Read every value below as a machine-learned estimate of what the stated method would give, not as a calculation or measurement. Some random noise has been added.

This section concerns antifluorite-type Na2O(111) coated with Ir(001), with a sheet density of 1.3e15 Cr atoms per cm² at the boundary (remark: this method failed a lab check: a work of adhesion's change between two substrates), whose film-substrate work of separation (including relaxation, with the impurity remaining on the surface where it is more stable) in estimated r2SCAN+rVV10 is 2.0 J/m2.
The relaxed separation work (lower of the values for leaving the impurity on the film or on the substrate) obtained with estimated r2SCAN+rVV10 for W(110) bonded to IrO2(100) (rutile structure) with F at a dose of 5.9e14 cm^-2 in between (remark: this method has passed no lab check, and failed one on pairs that react) is 3.49 J/m2.
Going by estimated r2SCAN, the work of adhesion (energy per area to part the interface into relaxed surfaces, leaving the impurity where the energy is lower) for Ni(111) bonded to rutile-type RuO2(100) with 1.3e15 atoms/cm² of S in between (remark: not checked against measurements) should be about 0.3 J/m².
For reference, the estimated r2SCAN impurity-modified work of separation for Pb(111) on YF3(111) (β-YF3 structure) with 4.2 N atoms per square nanometre where the two meet (remark: not checked against measurements) is about 0.7 J/m².
The work of separation (relaxed separated slabs minus the joined interface, per unit area, with the impurity on its preferred side) obtained with estimated r2SCAN+rVV10 for the Ag(001)/delafossite-type PtCoO2(01-12) stack with C at a dose of 3.5e14 cm^-2 between the layers (remark: this method has passed no lab check, and failed one on pairs that react) is 1.7 J/m2.
If you need the relaxed adhesion energy (work per area to split the interface, minimized over which surface keeps the impurity) for the Os(0001)/HfO2(101) (tetragonal zirconia structure) junction incorporating N at a dose of 6.7e14 cm^-2 (remark: not checked against measurements), estimated r2SCAN gives about 0.6 J/m2.
For reference, the estimated r2SCAN interfacial work of separation for an overlayer of Pd(001) on TiO2(110) (rutile structure) with 1.2e15 C atoms per square centimetre at the buried interface (remark: not checked against measurements) is 1.06 J/m².
For HfO2(100) (polar orthorhombic hafnia structure) coated with Rh(001), with 4.0 atoms/nm² of O at the boundary (remark: this method failed a lab check: a work of adhesion's change between two substrates), the estimated r2SCAN+rVV10 relaxed separation work is 2.21 J/m2.
Using estimated r2SCAN+rVV10, we find that the work of adhesion (energy per area to part the interface into relaxed surfaces, leaving the impurity where the energy is lower) for Ni(111) on WO3(010) (monoclinic tungsten trioxide structure) with an amount of C equivalent to 1/2 ML where the two meet (remark: this method failed a lab check: a work of adhesion's change between two substrates) is 0.7 J/m².
Modelling Pt(111) on Ti-ended 211 MAX-type Ti2AlC(0001) with C at 0.44 monolayer coverage trapped beneath the film (remark: this method has passed no lab check, and failed one on pairs that react) with estimated r2SCAN+rVV10, one finds that the interfacial work of separation is about 4.5 J/m2.
Estimated relaxed work of separation for an overlayer of Ni(111) on Si3N4(0001) (β-silicon nitride structure) with 8.0e14 Cl atoms per square centimetre at the buried interface (remark: not checked against measurements) (estimated r2SCAN): about 0.2 J/m2.
Applied to Ba(110) on Zr-ended aluminium diboride-type ZrB2(0001) with 9.6e14 atoms/cm² of N trapped beneath the film (remark: not checked against measurements), estimated r2SCAN gives the relaxed separation energy per unit area as 2.3 J/m².
As for the Cr(110)-on-LaOBr(001) (matlockite structure) interface carrying O at a coverage of 0.44 ML (remark: this method failed a lab check: a work of adhesion's change between two substrates), the interfacial work of separation with estimated r2SCAN+rVV10 comes out at about 0.5 J/m2.
The short answer is that the estimated r2SCAN relaxed interfacial work of separation for the Cu(001)/Si2N2O(010) (sinoite structure) boundary decorated with N at a coverage of 0.61 ML (remark: not checked against measurements) is about 0.67 J/m².
Note that the estimated r2SCAN+rVV10 work of adhesion (energy per area to part the interface into relaxed surfaces, leaving the impurity where the energy is lower) for the Sr(001)/orthorhombic perovskite-type LaScO3(100) junction incorporating a sheet density of 1.2e15 Cl atoms per cm² (remark: this method failed a lab check: a work of adhesion's change between two substrates) is 0.8 J/m2.
In this work, the work of adhesion (energy per area to part the interface into relaxed surfaces, leaving the impurity where the energy is lower) for Pd(111) in contact with ZnO(10-10) (wurtzite structure) across an interface containing H at a coverage of 0.67 ML (remark: this method failed a lab check: a work of adhesion's change between two substrates) at the estimated r2SCAN+rVV10 level is 1.48 J/m².
